Estimated by a model fitted to DFT

Task: estimate the surrogate r²SCAN+rVV10 result for R-3m Bi4Se3(0001) on Fm-3m CdF2(111) (remark: this method failed a lab check: work of separation).
Answer: work of separation 0.41 J m⁻²

Task: estimate the surrogate r²SCAN+rVV10 result for P-4m2 InGaSb2(001) [zincblende (100)] on F-43m InAs(100).
Answer: work of separation 1.93 J m⁻²

Q: What does surrogate r²SCAN+rVV10 give for KInTe2 (110) covered by LaZn5 (10-10) (remark: this method failed a lab check: work of separation)?
A: The work of separation is 1.54 J m⁻².

Task: estimate the surrogate r²SCAN+rVV10 result for P-62m Pt2Ge(10-11) on Cmcm ScGe(010).
Answer: work of separation 3.16 J m⁻²

Q: What does surrogate r²SCAN+rVV10 give for TmOI (001) covered by MgO2H2 (0001)?
A: The work of separation is 0.19 J m⁻².

Q: What does surrogate r²SCAN+rVV10 give for MgWO4 (110) covered by Os (0001) (remark: this method failed a lab check: work of separation)?
A: The work of separation is 1.35 J m⁻².

Q: What does surrogate r²SCAN+rVV10 give for P6/mmm SrPd5(0001) on Pm-3m TbMg(100)?
A: The work of separation is 4.01 J m⁻².

Q: What does surrogate r²SCAN+rVV10 give for Pm-3m SmRh(111) on Fm-3m BaF2(111) (remark: this method failed a lab check: work of separation)?
A: The work of separation is 0.96 J m⁻².

Q: What does surrogate r²SCAN+rVV10 give for Pm-3m LuPd(110) on P4/mmm TiAl(101)?
A: The work of separation is 2.68 J m⁻².

Q: What does surrogate r²SCAN+rVV10 give for ZnAl2S4 (110) covered by Y2BiO2 (101) (remark: this method failed a lab check: work of separation)?
A: The work of separation is 1.27 J m⁻².

Task: estimate the surrogate r²SCAN+rVV10 result for B6O (10-11) covered by Ca3VN3 (001).
Answer: work of separation 3 J m⁻²

Q: What does surrogate r²SCAN+rVV10 give for Fm-3m HoS(100) on P21/m ZrTe3(10-1)?
A: The work of separation is 1.07 J m⁻².

Task: estimate the surrogate r²SCAN+rVV10 result for Y2C3 (100) covered by WC (10-10).
Answer: work of separation 3.04 J m⁻²

Task: estimate the surrogate r²SCAN+rVV10 result for Ba3As2O8 (01-12) covered by Ti (0001) (remark: this method failed a lab check: work of separation).
Answer: work of separation 1.25 J m⁻²

Q: What does surrogate r²SCAN+rVV10 give for MoN (10-10) covered by CrB4 (101)?
A: The work of separation is 3.94 J m⁻².

Task: estimate the surrogate r²SCAN+rVV10 result for CoGe (001) covered by NbTe2 (20-1).
Answer: work of separation 1.4 J m⁻²

Task: estimate the surrogate r²SCAN+rVV10 result for Mo2C (101) covered by Mo2GaC (10-12).
Answer: work of separation 4.93 J m⁻²

Task: estimate the surrogate r²SCAN+rVV10 result for MgIn2S4 (100) covered by YB12 (100) (remark: this method failed a lab check: work of separation).
Answer: work of separation 1.26 J m⁻²

Task: estimate the surrogate r²SCAN+rVV10 result for Os (0001) on a rutile-type TiO2 (110) substrate (remark: this method failed a lab check: a work of adhesion's change between two substrates).
Answer: work of separation 1.37 J m⁻²

Task: estimate the surrogate r²SCAN+rVV10 result for LiGa (110) covered by Pa (110).
Answer: work of separation 2.68 J m⁻²

Q: What does surrogate r²SCAN+rVV10 give for Sr2B2O5 (101) covered by TiO2 (101) [I41/amd]?
A: The work of separation is 1.08 J m⁻².

Q: What does surrogate r²SCAN+rVV10 give for Ag (100) covered by HfSiS (001)?
A: The work of separation is 0.87 J m⁻².

Task: estimate the surrogate r²SCAN+rVV10 result for P-6m2 LiPd(10-10) on P63/mmc Ti2AlN(0001).
Answer: work of separation 4.14 J m⁻²

Task: estimate the surrogate r²SCAN+rVV10 result for MnO2 (100) covered by ZrGe2 (021) (remark: this method failed a lab check: work of separation).
Answer: work of separation 1.88 J m⁻²